non-crystalline As21Sb15Se58Te6 by an ML model of a learned potential => ρ 4.73 g/cm³
non-crystalline Si0.56Ta0.33Mg0.11O1.182N0.582 by an ML model of a learned potential => ρ 4.63 g/cm³
non-crystalline Ge0.6Al0.4O1.332N0.312 by an ML model of a learned potential => ρ 3.54 g/cm³
non-crystalline As25Si68Se7 by an ML model of a learned potential => ρ 3.76 g/cm³
amorphous Si96La4 oxide by an ML model of a learned potential => ρ 2.33 g/cm³
non-crystalline Ge33Si15Se52 by an ML model of a learned potential => ρ 4.07 g/cm³
non-crystalline Te42Ge10S48 by an ML model of a learned potential => ρ 4.05 g/cm³
amorphous Al36Si34Sc21Ti9 oxynitride with 33% N by an ML model of a learned potential => ρ 3.11 g/cm³
non-crystalline 69.8Al2O3-27.6SiO2-2.6Y2O3 (mol%) by an ML model of a learned potential => ρ 2.90 g/cm³
non-crystalline Si41Te52S7 by an ML model of a learned potential => ρ 3.88 g/cm³
non-crystalline Si0.68La0.27Ta0.05O0.945N0.63 by an ML model of a learned potential => ρ 4.24 g/cm³
non-crystalline As23Te13Se36Sb28 by an ML model of a learned potential => ρ 5.14 g/cm³
non-crystalline Sb43Al10Se47 by an ML model of a learned potential => ρ 5.16 g/cm³
non-crystalline 68Ga2O3-32Y2O3 (mol%) by an ML model of a learned potential => ρ 4.58 g/cm³
non-crystalline As13Sb13Te74 by an ML model of a learned potential => ρ 5.87 g/cm³
non-crystalline As10S9Si17Se64 by an ML model of a learned potential => ρ 3.37 g/cm³
non-crystalline 88.3SiO2-7.8Ta2O5-3.9Al2O3 (mol%) by an ML model of a learned potential => ρ 2.88 g/cm³
non-crystalline 71.6SiO2-13.6Ta2O5-14.8MgO (mol%) by an ML model of a learned potential => ρ 3.58 g/cm³
non-crystalline 39.1Al2O3-43.8SiO2-17.2La2O3 (mol%) by an ML model of a learned potential => ρ 3.61 g/cm³
amorphous Sb16Zr8Ge76 by an ML model of a learned potential => ρ 5.08 g/cm³
non-crystalline 38.4Al2O3-55.1SiO2-6.5Y2O3 (mol%) by an ML model of a learned potential => ρ 2.83 g/cm³
non-crystalline 75.1TeO2-10.5Y2O3-14.4MgO (mol%) by an ML model of a learned potential => ρ 4.66 g/cm³
non-crystalline 87SiO2-13Al2O3 (mol%) by an ML model of a learned potential => ρ 2.27 g/cm³
non-crystalline As27Ga9Te42Se22 by an ML model of a learned potential => ρ 5.08 g/cm³
non-crystalline 93.6SiO2-6.4Y2O3 (mol%) by an ML model of a learned potential => ρ 2.49 g/cm³
amorphous Si66Al34 oxynitride with 34% N by an ML model of a learned potential => ρ 2.71 g/cm³
non-crystalline Sc0.66La0.2Sr0.14O0.887N0.362 by an ML model of a learned potential => ρ 4.44 g/cm³
amorphous Ga14Ge13Se73 by an ML model of a learned potential => ρ 4.21 g/cm³
non-crystalline Si0.59Y0.41O1.514N0.187 by an ML model of a learned potential => ρ 3.64 g/cm³
non-crystalline 89.5SiO2-9.4Al2O3-1.1Ta2O5 (mol%) by an ML model of a learned potential => ρ 2.34 g/cm³
amorphous Si35Mg29Ta24Al12 oxynitride with 26% N by an ML model of a learned potential => ρ 4.43 g/cm³
non-crystalline 33.3Al2O3-58.7GeO2-8MgO (mol%) by an ML model of a learned potential => ρ 3.31 g/cm³